Approximate values from a learned model for known or invented materials.

Calculations on the Mg<sub>2</sub>NBr (0001) surface in #166 with ML-r2SCAN meta-GGA yield a VBM depth below vacuum of 5.97 eV.
Calculations on the double perovskite Ca<sub>2</sub>MgIrO<sub>6</sub> (010) surface with ML-r2SCAN meta-GGA yield a VBM depth below vacuum of 5.71 eV.
With ML-r2SCAN meta-GGA, we obtain for the (010) surface of TiV2WO10 in Pc a VBM depth below vacuum of 8.31 eV.
With ML-r²SCAN+rVV10, we obtain for the CaGa<sub>2</sub>Se<sub>4</sub> (010) surface in #70 a VBM depth below vacuum of 5.21 eV.